According to ML-r2SCAN meta-GGA, hexagonal CeOs₄Sb₁₂ (cerium osmium antimonide) (space group P6₃/mcm, #193) has a modulus of elasticity in shear of 69 GPa.
According to ML-r2SCAN meta-GGA, tetragonal RaTe₃ (radium telluride) (space group P-42₁m, #113) has a Tr(κ_L)/3 of the isotopically pure material at 300 K (BTE, r2SCAN functional) of 0.7 W/(m K).
At the ML-r2SCAN+rVV10 level, tetragonal BaMg₂Zr₃BiPd₄ (space group P4/mmm, #123) shows a modulus of elasticity in shear of 30 GPa.
At the ML-r2SCAN+rVV10 with HSE06 band edges level, a RhSi(111) contact on PbS(100) (remark: this method failed a lab check) shows a Schottky barrier Φ_n of 0.0 eV.